Crystal & Space group & System & Method & Migration barrier [eV] \\
\hline
BaCaO3 & P63/mmc & oxygen vacancy migration, ion charge: -2, path: the easiest & ML-r2SCAN+U on a learned potential's paths & 0.9 \\
Rb2Li2GeO4 & P-1 & Rb migration by the interstitial mechanism, charge: 2, path: the easiest & ML-r2SCAN on a learned potential's paths & 0.2 \\